# Learned estimates of DFT results for known or invented materials

At the ML-r²SCAN+rVV10 level, Cmc21 Cs2S3(110) on P212121 BaGeO3(001) shows a shortest interatomic distance across the interface of 2.85 Å.
According to ML-r²SCAN+rVV10, the cubic NdMg2(100)/tetragonal BaWO4(001) interface has a shortest interatomic distance across the interface of 2.08 Å.
At the ML-r²SCAN+rVV10 level, the hexagonal WS2(0001)/tetragonal CdAs2(100) interface shows a shortest interatomic distance across the interface of 2.90 Å.
According to ML-r²SCAN+rVV10, P42/mnm GeO2(110) on I4/mmm Ca4P2O(101) has a shortest interatomic distance across the interface of 2.24 Å.
At the ML-r²SCAN+rVV10 level, P4/mbm Ta3B2(100) on P42/ncm AuBr(001) shows a shortest interatomic distance across the interface of 2.38 Å.
According to ML-r²SCAN+rVV10, the cubic Li(110)/tetragonal MnAl(201) interface has a shortest interatomic distance across the interface of 2.63 Å.
According to ML-r²SCAN+rVV10, the orthorhombic V3B4(112)/cubic AlAs(110) interface has a shortest interatomic distance across the interface of 2.05 Å.
According to ML-r²SCAN+rVV10, Fm-3m ScSe(100) on P63/mmc SrAgP(10-12) has a shortest interatomic distance across the interface of 2.58 Å.
At the ML-r²SCAN+rVV10 level, P63mc CdS(0001)A on P-3m1 Ge2Sb2Te5(0001) shows a shortest interatomic distance across the interface of 3.15 Å.
According to ML-r²SCAN+rVV10, the cubic GeTe(111)/tetragonal FePt(101) interface has a shortest interatomic distance across the interface of 2.52 Å.
According to ML-r²SCAN+rVV10, the cubic TiIr3(110)/tetragonal In2S3(001) interface has a shortest interatomic distance across the interface of 2.27 Å.
At the ML-r²SCAN+rVV10 level, the cubic Cu(110)/cubic ZnCr2O4(110) interface shows a shortest interatomic distance across the interface of 1.92 Å.